Estimates from a network trained on simulations for possibly hypothetical materials (not first-principles results).

ML-r²SCAN run on TiMgIr (Pnma), (112) surface finished: E_vac − EF = 4.0 eV